Surrogate-model predictions

With ML-r2SCAN, we obtain for Sc(i), q = +1 in bulk 2H-MoS2 a long-range migration barrier of 1.43 eV.

With ML-estimated HSE06, we obtain for mobile interstitial Mn in charge state +3 in MgO (rock-salt) a migration barrier of 0.93 eV.

Calculations on the As interstitial in charge state +3 in HfO2 (polar orthorhombic) with ML-predicted HSE06 yield a hopping barrier for long-range diffusion of 2.23 eV.

Calculations on Re_La with a neighbouring V_La in the -2 charge state in La2O3 (hexagonal) with surrogate r2SCAN yield an energy barrier for diffusion (excluding formation) of 2.35 eV.

Calculations on migration of interstitial germanium in Y3Al5O12 (space group Ia-3d) (garnet, charge +4) with ML-estimated HSE06 yield a migration barrier of 1.39 eV.

With ML-r2SCAN, we obtain for Mn(i)(+3) in tetragonal ZrO2 a migration enthalpy of 1.93 eV.

Calculations on Si interstitial, q = 0 in CdTe (space group F-43m) (zinc-blende) with ML-HSE06 yield a migration energy of 0.57 eV.

With ML-predicted r2SCAN, we obtain for migration of interstitial N in HfSiO4 (space group I41/amd) (zircon-type, charge +1) an activation energy for migration of 1.78 eV.